A fitted model's guesses for materials that may not exist:

Q: What does ML-r²SCAN give for NaCuPO4 (space group Cmcm)?
A: The electron effective mass m* is 9.1 m_0.

Q: What does ML-r2SCAN+U give for AgAl(SO4)2 (space group C2/m)?
A: The electron effective mass m* is 0.56 m_0.

Q: What does ML-r2SCAN+rVV10 give for BiLa7O12 (space group P3m1, #156)?
A: The electron effective mass m* is 2.19 m_0.

Task: estimate the ML-r2SCAN, without spin-orbit coupling, over all directions result for potassium oxide (space group Fm-3m, #225).
Answer: electron effective mass m* 0.41 m_0

Task: estimate the ML-HSE06 with spin-orbit coupling where it matters, over all directions result for CsGaHg2Se4 (space group Cm, #8).
Answer: electron effective mass m* 0.207 m_0

Task: estimate the ML-r²SCAN result for BaBi2Ca6O6Si (space group Cmcm, #63).
Answer: electron effective mass m* 0.59 m_0

Task: estimate the ML-r²SCAN result for Sr3Ga2N4 (space group C2/c).
Answer: electron effective mass m* 0.258 m_0

Task: estimate the ML-r2SCAN+rVV10 result for MnRb2Te2 (space group Ibam, #72).
Answer: electron effective mass m* 1.96 m_0

Task: estimate the ML-r²SCAN result for O12PbSr4Zr3 (space group Im-3m, #229).
Answer: electron effective mass m* 0.57 m_0

Task: estimate the ML-r2SCAN+rVV10 result for Fe4Sb12Th (space group Im-3, #204).
Answer: electron effective mass m* 0.94 m_0

Q: What does ML-r²SCAN give for BeF4Fr2 (space group Pnma, #62)?
A: The electron effective mass m* is 0.42 m_0.

Q: What does ML-r2SCAN+rVV10 give for C6H15ClN2S (space group P-1, #2)?
A: The electron effective mass m* is 4.4 m_0.

Task: estimate the ML-r2SCAN+rVV10 result for LiRb3S8U3 (space group R-3m, #166).
Answer: electron effective mass m* 4.8 m_0

Task: estimate the ML-r2SCAN+rVV10 result for FPS2Sr4 (space group I4/mmm, #139).
Answer: electron effective mass m* 0.41 m_0

Task: estimate the ML-r²SCAN result for FLiOSr (space group Pnma, #62).
Answer: electron effective mass m* 0.52 m_0

Q: What does ML-r2SCAN+rVV10 give for C15H7NO3 (space group P2_1, #4)?
A: The electron effective mass m* is 6.4 m_0.

Task: estimate the ML-r2SCAN+rVV10 result for As5ISr8 (space group I-4, #82).
Answer: electron effective mass m* 0.51 m_0

Task: estimate the ML-r2SCAN+rVV10 result for Ba3O5Zn2 (space group P2_1/m, #11).
Answer: electron effective mass m* 0.46 m_0

Q: What does ML-r2SCAN+rVV10 give for C9H11FN2O3 (space group P-1, #2)?
A: The electron effective mass m* is 6.8 m_0.

Q: What does ML-r²SCAN give for PbS4Y2 (space group P2_1/c, #14)?
A: The electron effective mass m* is 1.01 m_0.

Task: estimate the ML-r²SCAN result for Nd2V2O4(SeO3)4·H2O (space group C2/c).
Answer: electron effective mass m* 13.7 m_0

Task: estimate the ML-r2SCAN+U result for LaRuScSe6Sr (space group Pc, #7).
Answer: electron effective mass m* 2.64 m_0

Q: What does ML-r2SCAN+rVV10 give for MgMn2I6·6H2O (space group Immm, #71)?
A: The electron effective mass m* is 1.46 m_0.

Task: estimate the ML-r2SCAN+U result for NaO5TiU (space group C2/c, #15).
Answer: electron effective mass m* 3.7 m_0

Task: estimate the ML-r2SCAN+rVV10 result for As7Ga8Sb (space group F-43m, #216).
Answer: electron effective mass m* 0.056 m_0

Task: estimate the ML-r²SCAN result for Cs2LiO4P (space group P2_1/m, #11).
Answer: electron effective mass m* 0.47 m_0

Q: What does ML-r2SCAN+rVV10, without spin-orbit coupling, over all directions give for CdSe2Zn (space group P-4m2, #115)?
A: The electron effective mass m* is 0.116 m_0.

Q: What does ML-r2SCAN+rVV10 give for F4MoNa2O2 (space group P2_1/c, #14)?
A: The electron effective mass m* is 19.7 m_0.

Task: estimate the ML-HSE06 result for Ba6Ni2O9Sr (space group I4mm, #107).
Answer: electron effective mass m* 2.21 m_0

Q: What does ML-r²SCAN give for RaGd2PtO5 (space group Fddd)?
A: The electron effective mass m* is 0.89 m_0.

Q: What does ML-r²SCAN give for KLi2O2Se4Y3 (space group P-1, #2)?
A: The electron effective mass m* is 0.89 m_0.

Task: estimate the ML-r2SCAN+U result for MnNb3O8 (space group Cm, #8).
Answer: electron effective mass m* 3.8 m_0